Neural-network predictions for real and hypothetical materials (not simulated directly).

ML-BEEF-vdW, on RPBE's structures run on Ni6In7Ge7 (R3m), (11-20) surface finished: energy of adsorption E_ad of nitrogen at the BEEF-vdW level = 0.8 eV
an ML model of the study of adsorption in HSE06 (starting from r2SCAN's structures) run on Sc2B4O9 (C2/m), (010) face finished: energy of adsorption of H2O from the Heyd–Scuseria–Ernzerhof (HSE06) functional = -1.1 eV